Machine-learning estimates, not calculations

Compound  Space group  Case  Method  Result
Al2O3  -  diffusing F interstitials carrying total charge +1, θ-phase  surrogate HSE06  migration enthalpy 1.93 eV
4H-SiC  P63mc  Ti on Si's site next to vanadium (V, which isn't a vacancy) on Si's site  estimated HSE06  binding energy of the complex for Ti_Si⁰ + vanadium_Si⁰ -> (Ti_Si-vanadium_Si)⁰ (positive means attraction) 0.21 eV